* V3Co (Pm-3n), neutral V vacancy, V-rich: ML-r2SCAN meta-GGA formation energy 3.28 eV
* orthorhombic PtGeO4 (Cmmm, #65), temperature: 300: ML-r2SCAN meta-GGA mean κ_lat at 300 K with no phonon–isotope scattering (r2SCAN phonon BTE) 50 W/m-K
* monoclinic La2BeMnO6 (C2/m, #12): ML-r²SCAN+U hole mass 2.09 m_0
* Ca2LaSbO6 (P21/c), (100) surface, from the bulk band edges: ML-r2SCAN meta-GGA ionization energy 5.64 eV
* amorphous Zn47In35B18 oxide: ML-r2SCAN meta-GGA (remark: a learned potential made the glass) ε_s 12.9
* trigonal Hf3NbMn8 (P3m1, #156), (0001) slab: ML-r2SCAN meta-GGA work function φ 3.61 eV
* Ni2Si (100)/TaAs2 (10-1) stack: ML-r²SCAN+rVV10 (remark: this method failed a lab check) ideal work of separation (W_sep) 2.39 J/m2
* Ni2Si–AlGaN2 (000-1) interface: ML-r²SCAN with HSE06 band edges (remark: this method failed a lab check) Φ_Bn 1.82 eV
* monoclinic KOsOBr4 (C2/m, #12), temperature: 300: ML-r²SCAN+rVV10 mean κ_lat at 300 K with no phonon–isotope scattering (r2SCAN phonon BTE) 1.67 W/m-K
* cubic Na16Ga4GeTe12 (I23, #197): ML-r2SCAN meta-GGA estimated E_gap 1.71 eV
* triclinic Pr2Mo4O15 (P-1, #2): ML-HSE06 hybrid DFT (remark: 4f levels left out) estimated E_gap 4.52 eV
* monoclinic Hf2CuTi (P2_1/m, #11): ML-r2SCAN meta-GGA estimated E_gap 0.00 eV
* orthorhombic Mn2PCr3S8 (Fdd2, #43): ML-r2SCAN meta-GGA (remark: without LO-TO splitting) highest Γ-point phonon frequency 414 cm-1
* amorphous As22Ge10S65Se3: ML-HSE06 hybrid DFT (remark: a learned potential made the glass) estimated bandgap energy with band tails omitted 2.87 eV
* tetragonal Cs8Bi (I4/m, #87): ML-r2SCAN meta-GGA estimated E_gap 0.00 eV
* Pd2As–Si (111) interface: ML-r²SCAN with HSE06 band edges (remark: this method failed a lab check) Φ_Bn 0.61 eV
* orthorhombic CuScO(AsO4) (Pnma, #62), at T = 300 K: ML-r²SCAN+U κ_lat without phonon-isotope scattering 4.2 W/m-K
* Ni5O4S (P-1): ML-r2SCAN meta-GGA hole mass 1.75 m_0
* MgAl2O4 (110)/BaZrO3 (100) stack: ML-r²SCAN+rVV10 (remark: this method failed a lab check) ideal work of separation (W_sep) 1.70 J/m2
* monoclinic Li3Y2NpSe6 (P2_1, #4): ML-r²SCAN+rVV10 electron effective mass 0.66 m_0
* Ta8Nb4Bi3Au (Immm), (001) surface: ML-r2SCAN meta-GGA work function φ 4.17 eV
* triclinic SrCaI2O (P-1, #2): ML-DD-r²SCANH with spin-orbit coupling estimated E_gap 5.66 eV
* film of Ag (001) on LiNbO3 (11−20): ML-r²SCAN+rVV10 (remark: this method failed a lab check) separation work 0.65 J/m2
* amorphous C57H17O11Si15 (2.420 g/cm3): ML-r²SCAN+rVV10 (remark: a learned potential made the glass) ΔE_f -0.16 eV per atom
* gold, isolated Pt solute atom: ML-r2SCAN meta-GGA solution energy referenced to the solute's elemental chemical potential 0.05 eV
* CdAlPSe (P-4): ML-r2SCAN meta-GGA r2SCAN electronic dielectric constant 6.95
* junction between AlxGa1−xAs (x = 0.375) and InxGa1−xAs (x = 0.0625) grown on GaAs(001): ML-HSE06+SOC (remark: this method failed a lab check) barrier height for electrons going from Al0.375Ga0.625As to In0.0625Ga0.9375As -0.39 eV
* triclinic Se34H31NO2 (P1, #1): ML-HSE06 hybrid DFT estimated E_gap 2.41 eV
* tetragonal Ca2MoO4 (P4_122, #91), at T = 300 K: ML-r²SCAN+U κ_lat without phonon-isotope scattering 8.1 W/m-K
* Fm-3m Au(111) on C2/c YNbO4(22-1): ML-r²SCAN+rVV10 (remark: this method failed a lab check) ideal work of separation (W_sep) 0.74 J/m2
* tetragonal LuGa3O6 (I4_1/acd, #142), (110) slab, from the bulk band edges: ML-r2SCAN meta-GGA ionization energy 7.09 eV
* orthorhombic rhodium silicide (Pnma, #62), (101) slab: ML-r2SCAN meta-GGA E_surf 1.79 J/m2